These calculated values have been blurred a little, so none is exact

{"compound": "α-alumina", "space_group": "No. 167", "system": "carbon replacing oxygen next to carbon replacing oxygen", "method": "approximate HSE06", "remark": "C_O–C_O(+4) may not be converged; the host may rearrange around C_O–C_O(+4); a level of C_O–C_O may be missing", "transition level above valence band (+4/+2) [eV]": 1.17}
{"compound": "fluorite calcium fluoride", "system": "hydrogen in an interstitial position next to lanthanum replacing calcium", "method": "approximate HSE06", "binding energy (positive if they attract) (between neutral defects) [eV]": 4.33}
{"compound": "monoclinic zirconia", "space_group": "No. 14", "system": "tantalum replacing zirconium next to chlorine replacing oxygen", "method": "approximate HSE06", "binding energy (positive if they attract) (Cl_O(+1) + Ta_Zr(+1) → Cl_O–Ta_Zr(+2)) [eV]": -0.45}
{"compound": "zinc-blende ZnS", "system": "interstitial lithium (Li_i) diffusion, singly positive", "method": "approximate r²SCAN", "migration barrier (in all three dimensions) [eV]": 0.56}
{"compound": "gallium phosphide", "system": "phosphorus monovacancy next to nitrogen replacing phosphorus", "method": "approximate HSE06", "remark": "N_P–v_P(-3) can rearrange into a lower defect; N_P–v_P can rearrange into a lower defect; v_P(-3) can rearrange into a lower defect; v_P can rearrange into a lower defect; a lower state of v_P(-3) may be missing", "binding energy (positive if they attract) (N_P(0) + v_P(-3) → N_P–v_P(-3)) [eV]": 0.34}
{"compound": "magnesium oxide", "system": "magnesium monovacancy next to sodium replacing magnesium", "method": "approximate HSE06", "binding energy (positive if they attract) (Na_Mg(-1) + v_Mg(-1) → Na_Mg–v_Mg(-2)) [eV]": -0.01}
{"compound": "ferroelectric orthorhombic hafnium oxide", "system": "titanium replacing hafnium next to silicon replacing hafnium", "method": "approximate HSE06", "remark": "the host may rearrange around Si_Hf–Ti_Hf(+2)", "transition level above valence band (+2/+1) [eV]": 0.83}
{"compound": "zircon-type hafnium silicate", "system": "interstitial indium (In_i) diffusion, singly positive", "method": "approximate r²SCAN", "migration barrier (along [0 0 1]) [eV]": 0.16}
{"compound": "3C-silicon carbide", "system": "interstitial calcium (Ca_i) diffusion, doubly positive", "method": "approximate r²SCAN", "migration barrier (in all three dimensions) [eV]": 1.78}
{"compound": "IGZO", "space_group": "No. 10", "system": "indium monovacancy next to a zinc antisite on the gallium site, ordered alloy phase", "method": "approximate HSE06", "remark": "Zn_Ga–v_In(0) can rearrange into a lower defect; the host may rearrange around Zn_Ga–v_In(0); Zn_Ga–v_In can rearrange into a lower defect; the host may rearrange around v_In(0)", "binding energy (positive if they attract) (Zn_Ga(0) + v_In(0) → Zn_Ga–v_In(0)) [eV]": 0.47}
{"compound": "NiSi", "space_group": "Pnma", "system": "Pd migration by the vacancy mechanism, orthorhombic, on Ni's site, paired with a vacancy of Ni", "method": "approximate r²SCAN", "migration barrier (in all three dimensions) [eV]": 2.59}
{"compound": "diamond cubic Si", "space_group": "Fd-3m", "system": "Ge on Si's site next to interstitial Si", "method": "approximate HSE06", "binding energy (positive if they attract) (between neutral defects) [eV]": 0.16}
{"compound": "gallium nitride", "system": "fluorine in an interstitial position next to zinc replacing gallium", "method": "approximate HSE06", "remark": "Zn_Ga–F_i can rearrange into a lower defect; F_i can rearrange into a lower defect", "binding energy (positive if they attract) (Fermi level at mid-gap) [eV]": -0.43}
{"compound": "wurtzite beryllium oxide", "system": "interstitial potassium (K_i) diffusion, singly positive", "method": "approximate HSE06", "migration barrier (within the (0 0 1) plane) [eV]": 1.02}
{"compound": "2H-molybdenum disulfide", "space_group": "No. 194", "system": "molybdenum monovacancy next to selenium replacing sulfur", "method": "approximate HSE06", "remark": "Se_S–v_Mo(-3) may not be converged", "transition level below conduction band (-2/-3) [eV]": 0.31}
{"compound": "rutile tin dioxide", "system": "oxygen monovacancy next to niobium replacing tin", "method": "approximate HSE06", "transition level above valence band (+3/+1) [eV]": 1.44}
{"compound": "β-Ga2O3", "space_group": "C2/m", "system": "Al on Ga's site next to Mg on Ga's site", "method": "approximate HSE06", "transition level above valence band (+1/0) [eV]": 0.83}
{"compound": "rutile germanium dioxide", "system": "migration of the S_O–V_O pair, doubly positive", "method": "approximate r²SCAN", "migration barrier (within the (0 0 1) plane) [eV]": 2.33}
{"compound": "gallium antimonide", "system": "interstitial oxygen (O_i) diffusion, net charge 0", "method": "approximate HSE06", "migration barrier (in all three dimensions) [eV]": 1.25}
{"compound": "cubic BAs", "space_group": "F-43m", "system": "Si on As's site next to a vacancy of As", "method": "approximate HSE06", "remark": "Si_As–v_As(+1) can rearrange into a lower defect; Si_As–v_As(0) can rearrange into a lower defect; at or just beyond a band edge in HSE06", "transition level above valence band (+1/0) [eV]": 0.38}
{"compound": "cadmium telluride", "system": "interstitial ruthenium (Ru_i) diffusion, doubly positive, unpaired electrons: 4", "method": "approximate r²SCAN", "remark": "The search reached its limit of time before it had tried every likely hop, so a lower path is likelier than usual", "migration barrier (in all three dimensions) [eV]": 0.36}
{"compound": "aluminum nitride", "system": "titanium replacing aluminum next to oxygen replacing nitrogen", "method": "approximate HSE06", "binding energy (positive if they attract) (O_N(+1) + Ti_Al(-1) → O_N–Ti_Al(0)) [eV]": 0.66}
{"compound": "ordered Hf0.5Zr0.5O2", "space_group": "No. 7", "system": "nitrogen replacing oxygen next to carbon replacing oxygen, ordered alloy phase", "method": "approximate HSE06", "remark": "C_O–N_O(+5) may not be converged; a level of C_O–N_O may be missing", "transition level above valence band (+5/+3) [eV]": 3.17}
{"compound": "ZnTe", "space_group": "F-43m", "system": "Sb migration by the interstitial mechanism, zinc-blende, charge -1", "method": "approximate HSE06", "remark": "The final single points moved r2SCAN's barrier by +0.14 eV, so it depends on the k-points, or on which electronic state a run finds", "migration barrier (in all three dimensions) [eV]": 0.4}
{"compound": "anatase titanium dioxide", "space_group": "No. 141", "system": "yttrium replacing titanium next to yttrium replacing titanium", "method": "approximate HSE06", "remark": "the host may rearrange around Y_Ti–Y_Ti(+2); the host may rearrange around Y_Ti–Y_Ti(+1)", "transition level above valence band (+2/+1) [eV]": 0.95}
{"compound": "alpha-quartz silica", "system": "copper in an interstitial position next to zirconium replacing silicon", "method": "approximate HSE06", "binding energy (positive if they attract) (Zr_Si(0) + Cu_i(+1) → Zr_Si–Cu_i(+1)) [eV]": 0.57}
{"compound": "bixbyite In2O3", "space_group": "Ia-3", "system": "N on O's site next to interstitial F", "method": "approximate HSE06", "remark": "N_O–F_i(+1) can rearrange into a lower defect; the host may rearrange around N_O–F_i(+1); N_O–F_i can rearrange into a lower defect; F_i can rearrange into a lower defect", "binding energy (positive if they attract) (N_O(+2) + F_i(-1) → N_O–F_i(+1)) [eV]": 1.27}
{"compound": "zinc-blende boron nitride", "system": "interstitial tin (Sn_i) diffusion, doubly positive", "method": "approximate HSE06", "migration barrier (in all three dimensions) [eV]": 6.3}
{"compound": "indium phosphide", "system": "phosphorus monovacancy next to silicon replacing indium", "method": "approximate HSE06", "remark": "at or just beyond a band edge in HSE06", "transition level above valence band (0/-1) [eV]": 1.43}
{"compound": "cubic yttrium oxide", "space_group": "No. 206", "system": "fluorine replacing oxygen next to fluorine replacing oxygen", "method": "approximate HSE06", "transition level above valence band (+2/0) [eV]": 4.78}
{"compound": "orthorhombic disilicon dinitride oxide", "system": "interstitial zirconium (Zr_i) diffusion, doubly positive, unpaired electrons: 2", "method": "approximate r²SCAN", "migration barrier (along [0 0 1]) [eV]": 1.38}
{"compound": "zinc selenide", "system": "interstitial nitrogen (N_i) diffusion, singly positive, unpaired electrons: 2", "method": "approximate HSE06", "remark": "If the spin changes on the way, to 0 unpaired electrons, the barrier in r2SCAN could be as low as 0.99 eV; If the spin changes on the way, to 0 unpaired electrons, the barrier in HSE06 could be as low as 1.06 eV; In r2SCAN, in the smaller cell, this record's own spin lies at only 0.99 eV at the highest saddle of the path with 0 unpaired electrons", "migration barrier (in all three dimensions) [eV]": 1.16}